Formula	Space group	System	Method	Remark	Result
ordered Ta<sub>2</sub>Se<sub>0.5</sub>S<sub>0.5</sub>	P4mm	-	ML-DFT-r2SCAN	-	plasma frequency 3.1 eV
NbRh on an AlGaAs<sub>2</sub>(110) substrate	-	-	ML-r2SCAN with HSE06 band edges	this method failed a lab check	electron barrier 0.8 eV
SrTiO<sub>3</sub>/BiGa<sub>x</sub>Sc<sub>1−x</sub>O<sub>3</sub> (x = 0.25) heterojunction, pseudomorphic on SrTiO<sub>3</sub>(001)	-	-	an ML model of a dielectric-dependent hybrid+SOC	this method failed a lab check	hole barrier from the first layer into the second -0.8 eV
amorphous Ta41In39Al20 oxide	-	-	ML-r2SCAN+rVV10	a learned potential made the glass	Young's modulus 107 GPa
Ni<sub>2</sub>P on a H-terminated diamond(100) substrate	-	-	ML-DFT-r2SCAN	-	interface energy 1.4 J/m²
amorphous Ge28Sn36Se30As6	-	-	ML-DFT-r2SCAN	a learned potential made the glass	static dielectric constant 31
a-Si<sub>0.5</sub>Al<sub>0.35</sub>Sr<sub>0.15</sub>O<sub>1.675</sub>	-	-	ML-DFT-r2SCAN	a learned potential made the glass	formation energy -3.1 eV/atom
YAgP2S6	P-31c	P and Y on each other's sites, charge: 0	ML-DFT-r2SCAN	-	energy to exchange two nearby atoms 2.2 eV